Surrogate-model predictions for possibly hypothetical materials:

Task: estimate the ML-r2SCAN with HSE06 band edges result for F on O's site in GaAl3O6 (space group R-3) (in the growth that favours it most) (remark: further charges may be stable).
Answer: formation energy ΔE_f with the Fermi level at the center of the bandgap 0.55 eV